All results below come from a machine-learned surrogate that estimates what the named method would give; none is a calculation or measurement. Some random noise has been added.

The ML-HSE06 result for the binding energy of Mo substituting for Ga adjacent to a single H interstitial in β-Ga2O3 (remark: all defects neutral) is 0.4 eV.
Result for C occupying one Ge site with the N-on-Ge substitution as its nearest neighbour in germanium, ML-HSE06 level, pair binding strength (energy by which the neutral pair lies below its separate neutral constituents): 0.4 eV.
If ML-HSE06 is used for the first-neighbour pair formed by Cd substituting for Si and an extra Co atom between lattice sites in silicon, the resulting neutral binding energy (referenced to the two isolated neutral defects, positive if pairing is favoured) is 1.84 eV.
Note that the ML-r2SCAN interfacial work of separation for a film of K(110) on rock salt-type TiN(110) with 2.6e14 atoms/cm² of F at the interface (remark: not checked against measurements) is 1.0 J/m2.
Question: For a pair of adjacent defects in Al2O3 (C2/m) comprising substitutional Mn on the Al site and Sn occupying one Al site, what is the pairing energy (isolated neutral defects minus neutral pair, positive if bound) in ML-HSE06? Answer: 1.25 eV.
